Throughout this document, values are a machine-learned model's estimates of what the named functional would produce, not calculations or measurements. Some random noise has been added.

When Ag(001) deposited over H at 0.40 monolayer coverage on In2O3(0001) (corundum structure) (remark: not checked against measurements) is treated with surrogate r²SCAN, the relaxed film-substrate work of separation is 0.1 J m-2.
In the surrogate r2SCAN+rVV10 description of Cu(001) in contact with HfSiO4(101) (zircon structure) across an interface containing 9.4e14 N atoms per square centimetre (remark: this method failed a lab check: a work of adhesion's change between two substrates), the film-substrate work of separation (including relaxation, with the impurity remaining on the surface where it is more stable) is 0.3 J m-2.
The entry for a film of Nb(110) on YB-terminated YB2(11-21) (aluminium diboride structure) with 11.5 Ti atoms per square nanometre at the interface (remark: not checked against measurements) records the surrogate r²SCAN impurity-modified work of separation as 3.4 J m-2.
We consider Ag(001) deposited over an amount of F equivalent to 0.80 ML on Ta-terminated TaN(0001) (ε-TaN structure) (remark: not checked against measurements), for which the surrogate r²SCAN relaxed separation energy per unit area is 0.09 J m-2.
The work of separation for a film of Sn(100) on MoN(0001) (δ-MoN structure) with 7.0e14 N atoms per square centimetre at the interface (remark: not checked against measurements), according to surrogate r²SCAN, is 0.68 J m-2.
If surrogate r²SCAN is used for an overlayer of Li(110) on N-terminated Ta2N(-12-11) (ε-Fe2N structure) with Si at 1.00 monolayer coverage at the buried interface (remark: not checked against measurements), the resulting work of separation (relaxed, with the impurity staying on whichever surface gives the lower energy) is 2.0 J m-2.
If surrogate r2SCAN+rVV10 is used for La(111)/TaB(111) (CrB structure) with 2.00 ML of O between film and substrate (remark: this method has passed no lab check, and failed one on pairs that react), the resulting work of separation (relaxed, with the impurity staying on whichever surface gives the lower energy) is 1.26 J m-2.
With exchange and correlation described by surrogate r²SCAN, the relaxed film-substrate work of separation for the Pt(111)/Pt-terminated PtCoO2(0001) (delafossite structure) junction incorporating 2.1 F atoms per square nanometre (remark: not checked against measurements) is 2.8 J m-2.
Applied to the Cu(111)/Ta-terminated TaN(0001) (tungsten carbide structure) boundary decorated with 13.5 C atoms per square nanometre (remark: this method has passed no lab check, and failed one on pairs that react), surrogate r2SCAN+rVV10 gives the work of separation as 3.1 J m-2.
For reference, the surrogate r2SCAN+rVV10 relaxed work of separation (impurity left on the energetically preferred surface) for CuAu(101)/MoO2(-101) (tugarinovite structure) with 9.2 atoms of S per square nanometre between film and substrate (remark: this method has passed no lab check, and failed one on pairs that react) is 0.9 J m-2.
For an interface holding 9.1 C atoms per square nanometre between TiN(001) and MoB(112) (α-MoB structure) (remark: this method has passed no lab check, and failed one on pairs that react), surrogate r2SCAN+rVV10 gives the relaxed work of separation (impurity left on the energetically preferred surface) as 1.4 J m-2.
